# A fitted model's guesses for real and hypothetical materials

1. Ba2BiSbO6(11-20) covered by Nb(100): ML-r2SCAN+rVV10 (remark: this method failed a lab check) separation work 3.2 J m⁻²
2. Ti3AlC(100) covered by CaAl4O7(110): ML-r2SCAN+rVV10 (remark: this method failed a lab check) separation work 2.4 J m⁻²
3. CaAgAs(0001) covered by ScPt(111): ML-r2SCAN+rVV10 (remark: this method failed a lab check) separation work 2.2 J m⁻²
4. Ge(110) covered by P(010), lattice match 2: ML-r2SCAN+rVV10 (remark: this method failed a lab check) separation work 0.6 J m⁻²
5. RbLaS2(0001) covered by cubic CdS(111)B, lattice match 3: ML-r2SCAN+rVV10 (remark: this method failed a lab check) separation work 0.9 J m⁻²
6. scheelite-type SrCrO4(001) covered by SnO2(100): ML-r2SCAN+rVV10 (remark: this method failed a lab check) separation work 0.9 J m⁻²
7. SrWO4(001) covered by Ta2GaC(0001): ML-r2SCAN+rVV10 (remark: this method failed a lab check) separation work 1.9 J m⁻²
8. P4/mmm CuAu(101) on R-3 CrGeTe3(0001): ML-r2SCAN+rVV10 (remark: this method failed a lab check) separation work 0.8 J m⁻²